| crystal | symmetry | system | method | close anti-site pair energy [eV] |
|---|---|---|---|---|
| Pd₁₂Pt | No. 204 | single Pd ↔ Pt site swap, charge: 0 | ML-DFT (r2SCAN) | 0.0 |
| AsBiMg₂O₆ | No. 36 | single Bi ↔ Mg site swap, charge: 0 | ML-DFT (r2SCAN) | 1.7 |
| Ag2Cr3NbS8 | C2 | Nb and S on each other's sites, charge: 0 | ML-DFT (r2SCAN) | 6.0 |
| C₂CoGe₂NiSm₂ | No. 63 | single Ge ↔ Ni site swap, charge: 0 | ML-DFT (r2SCAN) | 1.9 |
| Y3Ir3Ga | Cmcm | Ir and Y on each other's sites, charge: 0 | ML-DFT (r2SCAN) | 3.9 |
| InY₂Zn₂ | No. 127 | single Zn ↔ In site swap, charge: 0 | ML-DFT (r2SCAN) | 0.7 |
| Au₂GaPd₆ | No. 136 | single Ga ↔ Pd site swap, charge: 0 | ML-DFT (r2SCAN) | 1.0 |
| Ga₃PrPt₂S₁₀ | No. 8 | single Pt ↔ S site swap, charge: 0 | ML-r2SCAN+rVV10 | 2.6 |
| Bi₂CaGa₃Ir₂Pd₆ | No. 12 | single Pd ↔ Ir site swap, charge: 0 | ML-DFT (r2SCAN) | 0.0 |
| As₂CdMgSeSr₂ | No. 14 | single As ↔ Sr site swap, charge: 0 | ML-DFT (r2SCAN) | 4.7 |
| CuAu3Al2 | C2/m | Al and Au on each other's sites, charge: 0 | ML-DFT (r2SCAN) | 0.7 |
| HfCu6Ga6 | Immm | Cu and Ga on each other's sites, charge: 0 | ML-DFT (r2SCAN) | 0.4 |
| V(PO4)F | I-43m | V and P on each other's sites, charge: 0 | ML-r2SCAN+U | 1.7 |
| Al₈CaZn₄ | No. 139 | single Al ↔ Zn site swap, charge: 0 | ML-DFT (r2SCAN) | 0.0 |
| Ge₇O₁₆Ti | No. 71 | single Ge ↔ Ti site swap, charge: 0 | ML-DFT (r2SCAN) | -0.2 |
| Sr2PdO3 | Fmmm | Pd and O on each other's sites, charge: 0 | ML-DFT (r2SCAN) | 5.7 |
| chalcopyrite BeGeP₂ | - | single Be ↔ Ge site swap, charge: 0 | ML-DFT (r2SCAN) | 0.9 |
| Hf₄O₁₀Ti | No. 2 | single Hf ↔ Ti site swap, charge: 0 | ML-DFT (r2SCAN) | -0.1 |
| Ir₂NiRu | No. 47 | single Ni ↔ Ru site swap, charge: 0 | ML-DFT (r2SCAN) | -0.2 |
| C₄TaTi₅ | No. 12 | single C ↔ Ta site swap, charge: 0 | ML-DFT (r2SCAN) | 10.8 |
| Al₃Li₂NbO₁₀Ti | No. 5 | single Al ↔ Ti site swap, charge: 0 | ML-DFT (r2SCAN) | 0.3 |
| scandium disilicide (ScSi₂) | No. 63 | single Si ↔ Sc site swap, charge: 0 | ML-DFT (r2SCAN) | 3.1 |
| Ca₅Cr₂O₁₆OsV₂ | No. 14 | single Ca ↔ V site swap, charge: 0 | ML-r2SCAN+U | 2.5 |
| Cu₃Ge₆HfNi₃ | No. 194 | single Hf ↔ Ge site swap, charge: 0 | ML-DFT (r2SCAN) | 1.8 |